Approximate values from a learned model for real and hypothetical materials.

formula; symmetry; theory; longitudinal sound velocity [km/s]
Zr₅Pb₃ intermetallic; I4/mcm; ML-DFT-r2SCAN; 4.21
SbSi₃; P1; ML-DFT-r2SCAN; 5.42
LaRuMg; Pnma; ML-DFT-r2SCAN; 4.00
Ba₂PdGa₃ intermetallic; Cm; ML-DFT-r2SCAN; 3.08
NbVMoIr; F-43m; ML-DFT-r2SCAN; 5.81
La2Mo3O12; C2/c; ML-DFT-r2SCAN; 4.46
N₆SbZn; P4/mmm; ML-DFT-r2SCAN; 4.20
Ni2ZnGe3; C2221; ML-DFT-r2SCAN; 5.26
CMo₃NSi; P3̄m1; ML-DFT-r2SCAN; 7.57
CaY₄Co₅ intermetallic; P4/mmm; ML-DFT-r2SCAN; 4.64
Rb2OF2; C2/m; ML-DFT-r2SCAN; 3.31
Zr₂ZnN (zirconium zinc nitride); Cmcm; ML-DFT-r2SCAN; 6.25